ML estimates for materials that may not exist (not first-principles results).

When Sr2CuTeO6 [I4/mmm, no. 139] is calculated with ML-HSE06, the magnetisation is 0.000 T.
When SrLaMn2O6 [P21/m, no. 11] is calculated with ML-r2SCAN+U, the magnetisation is 0.715 T.